Task: estimate the ML-r2SCAN+rVV10 with HSE06 band edges result for NdOCl(001) [P4/nmm]/BN(100) [F-43m] (remark: 4f levels left out).
Answer: valence offset (film less substrate) -1.5 eV

Task: estimate the ML-r²SCAN result for ordered Hf0.5Zr0.5SnO4 [#49].
Answer: static dielectric constant 18